Formula; Symmetry; Functional; Result
CaGa2O4 (100) surface; No. 227; ML-r2SCAN+rVV10; ionization energy 5.64 eV
SrGdAl4 (100) surface; No. 216; ML-r²SCAN; surface energy 1.10 J/m2